Approximate values from a learned model (not first-principles results)

[ML-r2SCAN+rVV10 with HSE06 band edges] ZnSnP₂ (110) (I4̄2d) grown on Ba₃W₂O₉ (112̄3) (R3̄c): VBO (ZnSnP₂ − Ba₃W₂O₉) = 3.23 eV
[ML-r2SCAN+rVV10 with HSE06 band edges] F-43m BP(100) on P42/mnm TiO2(110), fit 3: VBO (BP − TiO₂) = 2.44 eV
[ML-r2SCAN+rVV10 with HSE06 band edges] P4/nmm LaOBr(001) on R-3m KErTe2(0001) (remark: 4f levels left out): VBO (LaOBr − KErTe₂) = -4.98 eV
[ML-r2SCAN+rVV10 with HSE06 band edges] GdScO₃ (001) (Pnma) grown on Sc₂O₃ (110) (Ia3̄) (remark: 4f levels left out): VBO (GdScO₃ − Sc₂O₃) = 0.37 eV
[ML-r2SCAN+rVV10 with HSE06 band edges] P63/mmc Al5C3N(0001) on F-43m InAs(110): VBO (Al₅C₃N − InAs) = -0.24 eV
[ML-r2SCAN+rVV10 with HSE06 band edges] ThS₂ (001) (Pnma) grown on Si (111) (Fd3̄m): VBO (ThS₂ − Si) = -0.91 eV
[ML-r2SCAN+rVV10 with HSE06 band edges] Fm-3m NaF(100) on I4/mmm Mg4As2O(001), fit 2: VBO (NaF − Mg₄As₂O) = -6.11 eV
[ML-r2SCAN+rVV10 with HSE06 band edges] BeO₂H₂ (101) (P2₁2₁2₁) grown on BAs (110) (F4̄3m): VBO (BeO₂H₂ − BAs) = -4.51 eV
[ML-r2SCAN+rVV10 with HSE06 band edges] SiO₂ (001) (P4₁2₁2) grown on Rb₂HgO₂ (101) (I4/mmm): VBO (SiO₂ − Rb₂HgO₂) = -3.01 eV
[ML-r2SCAN+rVV10 with HSE06 band edges] CoCr₂O₄ (111) (Fd3̄m) grown on CrCl₃ (0001) (R3̄): VBO (CoCr₂O₄ − CrCl₃) = 1.66 eV
[ML-r2SCAN+rVV10 with HSE06 band edges] ZrS₃ (001) (P2₁/m) grown on Ba₃GeO (010) (Pnma): VBO (ZrS₃ − Ba₃GeO) = -1.54 eV
[ML-r2SCAN+rVV10 with HSE06 band edges] P-3m1 MgCl2(0001) on I-42d CuInSe2(103): VBO (MgCl₂ − CuInSe₂) = -3.41 eV